formula  method  intergranular segregation free energy [eV]
N in Ta at 700 K  ML-r2SCAN  -1.27
bismuth in nickel at 500 K  ML-r2SCAN  -1.16